Output of a DFT surrogate for materials that may not exist:

Crystal	Space group	System	Method	Remark	Result
La3Si	Pnma, no. 62	(010) slab	ML-DFT-r2SCAN	-	surface energy γ 0.8 J m-2
amorphous Al2O3 with a crystalline Zr3Tl overlayer	-	-	ML-DFT-r2SCAN	a learned potential made the glass	W_sep (unrelaxed) 3.2 J m-2
face-centered cubic Ni	-	dilute-limit Ir incorporation	ML-DFT-r2SCAN	-	ΔH_sol (elemental solute reference) 0.1 eV
HfO6Te2	P-1, no. 2	-	ML-DFT-HSE06	-	predicted electronic band gap 4.5 eV